ML estimates for materials that may not exist

Formula; Space group; Theory; Enthalpy of formation [eV per atom]
RbZr2N3; P-3m1; ML-r²SCAN; -1.50